Estimates, from a fitted model

The ML-estimated melting temperature T_m exhibited by Sn5Tl14Te24Si6 is 639 kelvin.